* YGa6/AlGaAs2(110) interface: ML-r2SCAN meta-GGA energy per unit interface area 0.30 J/m2
* melt-quenched amorphous In2O3–SiO2–MgO (52.7 mol% In2O3, 26 mol% SiO2, 21.4 mol% MgO): ML-r2SCAN meta-GGA (remark: a learned potential made the glass) static relative permittivity 13.3
* Zn0.6875Cd0.3125S–Zn0.8125Cd0.0625Mg0.125Se heterointerface, pseudomorphic on GaAs(110): ML-HSE06 + SOC (remark: this method failed a lab check) electron barrier from Zn0.6875Cd0.3125S into Zn0.8125Cd0.0625Mg0.125Se 0.26 eV
* Ca20Te7As4Se7 (C2/m, no. 12), (31-5) face: ML-r2SCAN meta-GGA VBM depth below vacuum 4.13 eV